## orthorhombic Sr3Pb3I8Br4 (Fdd2)
ML-r²SCAN results
bulk elastic modulus: 14 GPa